Estimates for ideal, clean interfaces

With estimated r2SCAN+rVV10, we obtain for Mg2GeO4 (110) (Fd-3m)/MoSe2 (0001) (P6_3/mmc) a work per unit area to separate the interface into two free surfaces of 0.39 J/m².

With estimated r2SCAN+rVV10, we obtain for Fm-3m Cu(111) on Pnma Ca3AsN(110) (remark: this method failed a lab check: work of separation) a work per unit area to separate the interface into two free surfaces of 1.35 J/m².

Calculations on Cmcm TiSi2(010) on P63/mmc Ho(10-10) with estimated r2SCAN+rVV10 yield a work per unit area to separate the interface into two free surfaces of 3.58 J/m².

With estimated r2SCAN+rVV10, we obtain for Ni(001) on Ta2O5(111) (B-type pentoxide structure) (remark: this method failed a lab check: a work of adhesion's change between two substrates) a reversible work per unit area to separate the interface into two free surfaces of 1.66 J/m².